Estimated by a model fitted to DFT

| Compound | Functional | Remark | Result |
|---|---|---|---|
| interface between Os (0001) and YAlO3 (100) (orthorhombic perovskite type) | ML-r2SCAN+rVV10 | this method failed a lab check: a work of adhesion's change between two substrates | interface separation energy 1.43 J m⁻² |
| HfSi2 (010) on top of LuN (100) | ML-r2SCAN+rVV10 | this method failed a lab check: work of separation | work of separation per unit area 1.67 J m⁻² |
| Nb2GaC (0001) on top of Ni2In3 (10-10) | ML-r2SCAN+rVV10 | - | work of separation per unit area 3.94 J m⁻² |
| TbHg (111) on top of rhombohedral Al2O3 (0001) | ML-r2SCAN+rVV10 | this method failed a lab check: work of separation | work of separation per unit area 2.05 J m⁻² |
| Fm-3m TaN(100) on P63/mcm Hf5Ge3(10-10) | ML-r2SCAN+rVV10 | - | work of separation per unit area 3.48 J m⁻² |
| GaF3 (0001) on top of BiNbO4 (010) | ML-r2SCAN+rVV10 | - | work of separation per unit area 0.76 J m⁻² |
| Zr3Al3C5 (0001) on top of InF3 (0001) | ML-r2SCAN+rVV10 | this method failed a lab check: work of separation | work of separation per unit area 2.79 J m⁻² |
| LaS (100) on top of Sb2S3 (100) | ML-r2SCAN+rVV10 | this method failed a lab check: work of separation | work of separation per unit area 1.19 J m⁻² |
| interface between V (110) and Ti2N (101) (anti-rutile type) | ML-r2SCAN+rVV10 | this method has passed no lab check, and failed one on pairs that react | interface separation energy 3.98 J m⁻² |
| MgCN2 (01-12) on top of NaHF2 (01-12) | ML-r2SCAN+rVV10 | - | work of separation per unit area 0.92 J m⁻² |
| NbPd3 (001) on top of ScNiBi (100) | ML-r2SCAN+rVV10 | this method failed a lab check: work of separation | work of separation per unit area 3.12 J m⁻² |
| Tl (0001) on top of SrHg (111) | ML-r2SCAN+rVV10 | - | work of separation per unit area 1.33 J m⁻² |
| interface between Pt (111) and Pd2Si (10−11) (Fe2P type) | ML-r2SCAN+rVV10 | this method has passed no lab check, and failed one on pairs that react | interface separation energy 3.36 J m⁻² |
| IrGe (011) on top of YAlO3 (001) | ML-r2SCAN+rVV10 | this method failed a lab check: work of separation | work of separation per unit area 1.28 J m⁻² |
| Hf(0001) on W2C(111) (ζ-Fe2N structure) | ML-r2SCAN+rVV10 | this method has passed no lab check, and failed one on pairs that react | interface separation energy 4.46 J m⁻² |
| YB12 (111) on top of SrPd5 (10-10) | ML-r2SCAN+rVV10 | - | work of separation per unit area 3.63 J m⁻² |